Estimates for ideal, clean interfaces

cubic LaRu₂(111) on a hexagonal Ta₃AlC₂(0001) substrate was studied in ML-predicted r2SCAN+rVV10, where its work of separation (WoS) equals 3.36 J m-2. cubic MgPd(111) on a cubic SrTl(110) substrate was studied in ML-predicted r2SCAN+rVV10, where its work of separation (WoS) equals 2.06 J m-2. Within ML-predicted r2SCAN+rVV10, tetragonal Hf₂Si(001) on a rhombohedral CuAlO₂(112̄0) substrate (remark: this method failed a lab check: work of separation) is found to have a work of separation (WoS) of 2.3 J m-2. Within ML-predicted r2SCAN+rVV10, zircon-type HfSiO₄(110) on a monoclinic V₂O₅(001) substrate is found to have a work of separation (WoS) of 0.29 J m-2. Within ML-predicted r2SCAN+rVV10, hexagonal NbB₂(0001) on a monoclinic Co₂Al₉(101) substrate is found to have a work of separation (WoS) of 4.49 J m-2. Within ML-predicted r2SCAN+rVV10, hexagonal AlN(101̄0) on a cubic CaSe(100) substrate is found to have a work of separation (WoS) of 0.82 J m-2. cubic V₃Si(100) on a body-centered cubic Li(100) substrate was studied in ML-predicted r2SCAN+rVV10, where its work of separation (WoS) equals 2.04 J m-2. Fm-3m Co2FeAl(100) on P63/mcm Hf5Si3(0001) was studied in ML-predicted r2SCAN+rVV10, where its work of separation (WoS) equals 4.21 J m-2. cubic Pd₁₃Te₃(100) on a B1 ThSe(100) substrate was studied in ML-predicted r2SCAN+rVV10, where its work of separation (WoS) equals 2.8 J m-2. I-4 Ni3P(110) on Pm-3m FeNi3(111) was studied in ML-predicted r2SCAN+rVV10, where its work of separation (WoS) equals 3.61 J m-2. Within ML-predicted r2SCAN+rVV10, cubic ZrN(100) on a zinc-blende BN(100) substrate (remark: this method failed a lab check: work of separation) is found to have a work of separation (WoS) of 2.66 J m-2. Within ML-predicted r2SCAN+rVV10, tetragonal Ti₅Se₄(110) on a hexagonal La(0001) substrate is found to have a work of separation (WoS) of 1.77 J m-2. Fd-3m LaRu2(111) on Pmn21 Te2SO7(110) was studied in ML-predicted r2SCAN+rVV10 (remark: this method failed a lab check: work of separation), where its work of separation (WoS) equals 2.34 J m-2. fcc Cu(111) on a cubic LiCl(100) substrate was studied in ML-predicted r2SCAN+rVV10 (remark: this method failed a lab check: work of separation), where its work of separation (WoS) equals 0.35 J m-2. Within ML-predicted r2SCAN+rVV10, hexagonal Ti(101̄1) on a rhombohedral LaAlO₃(101̄4) substrate (remark: this method failed a lab check: work of separation) is found to have a work of separation (WoS) of 2.42 J m-2. Within ML-predicted r2SCAN+rVV10, tetragonal Co₂B(110) on a B2 HoHg(110) substrate is found to have a work of separation (WoS) of 3.38 J m-2. Pm-3m LiTl(110) on F-43m SiC(110) was studied in ML-predicted r2SCAN+rVV10 (remark: this method failed a lab check: work of separation), where its work of separation (WoS) equals 1.74 J m-2. rutile-type RuO₂(110) on a cubic Li₂Te(110) substrate was studied in ML-predicted r2SCAN+rVV10 (remark: this method failed a lab check: work of separation), where its work of separation (WoS) equals 1.51 J m-2. Within ML-predicted r2SCAN+rVV10, hexagonal Co(101̄0) on a hexagonal AlB₂(101̄1) substrate is found to have a work of separation (WoS) of 4.24 J m-2. ReO3-type ScF₃(110) on a cubic Lu₂Ti₂O₇(110) substrate was studied in ML-predicted r2SCAN+rVV10, where its work of separation (WoS) equals 0.96 J m-2. hexagonal AlB₂(0001) on a hexagonal CdS(101̄0) substrate was studied in ML-predicted r2SCAN+rVV10 (remark: this method failed a lab check: work of separation), where its work of separation (WoS) equals 0.84 J m-2. R3m BaTiO3(11-20) on P42/nmc HgI2(001) was studied in ML-predicted r2SCAN+rVV10, where its work of separation (WoS) equals 0.32 J m-2. Within ML-predicted r2SCAN+rVV10, bcc Cr(110) on an orthorhombic Ca₂SnO₄(010) substrate (remark: this method failed a lab check: work of separation) is found to have a work of separation (WoS) of 3.54 J m-2. Within ML-predicted r2SCAN+rVV10, cubic Laves phase MgCu₂(111) on a hexagonal Nd(0001) substrate is found to have a work of separation (WoS) of 2.4 J m-2. Pna21 CdP2(110) on Pnnm CaCl2(110) was studied in ML-predicted r2SCAN+rVV10, where its work of separation (WoS) equals 0.32 J m-2. Within ML-predicted r2SCAN+rVV10, Pm-3m Fe4N(110) on Fm-3m InTe(110) is found to have a work of separation (WoS) of 1.88 J m-2. Within ML-predicted r2SCAN+rVV10, La(111) on top of rock salt-type KCl(001) (remark: this method failed a lab check: a work of adhesion's change between two substrates) is found to have an interfacial cleavage energy of 0.43 J m-2. Within ML-predicted r2SCAN+rVV10, hexagonal Nb₂AlC(0001) on a hexagonal TiB₂(0001) substrate is found to have a work of separation (WoS) of 8.2 J m-2. Within ML-predicted r2SCAN+rVV10, cubic ScPt(110) on a hexagonal BN(0001) substrate (remark: this method failed a lab check: work of separation) is found to have a work of separation (WoS) of 0.36 J m-2. tetragonal InGaAs₂(001) [zincblende (100)] on a tetragonal AgLaOS(102) substrate was studied in ML-predicted r2SCAN+rVV10, where its work of separation (WoS) equals 0.92 J m-2. Within ML-predicted r2SCAN+rVV10, Ir(111) on top of fluorite-type CoSi₂(111) (remark: this method has passed no lab check, and failed one on pairs that react) is found to have an interfacial cleavage energy of 4.43 J m-2. rhombohedral LiPb(011̄2) on an α-Co₂Si(100) substrate was studied in ML-predicted r2SCAN+rVV10, where its work of separation (WoS) equals 2.29 J m-2.